These calculated values have been blurred a little, so none is exact.

The predicted segregation energy relative to the bulk for Se for Ge in plane 1 (site 6, with 3 Ti, 3 Ge and 2 Si as neighbours) at a contact of amorphous Ti0.50(Si,Ge)0.50 on Si0.5Ge0.5, wide sample 3, using approximate r2SCAN (VASP, unrelaxed), is about -1.94 eV.
Density functional theory with approximate HSE06 puts the donor ionization energy (+/0) for the Ge-N pair (Ge_Si–N_i) in Si (elemental silicon) at about 0.84 eV.
Using approximate r2SCAN+rVV10 with HSE06 band edges, we find that the Ec(Mo0.75W0.25S2) - Ec(WSe2) for Mo0.75W0.25S2 on WSe2 is about -0.63 eV.
Approximate r2SCAN puts the Em (3D) for N hopping between interstitial positions in AlAs (aluminium arsenide) (-1 charge state) at about 1.44 eV.
We report the approximate HSE06 energy change on moving the impurity from the interior of GaAs to the interior of In0.25Ga0.75As for Cu as an interstitial at the interface of In0.25Ga0.75As on GaAs(001) (1.56×10¹⁴ per cm²) as about -0.3 eV.
Evaluating the ΔE_seg per defect for a Σ11(113) GB in Ir with interstitial H (site 1) and substitutional Cl (compressed site) with approximate r2SCAN gives -1.28 eV.
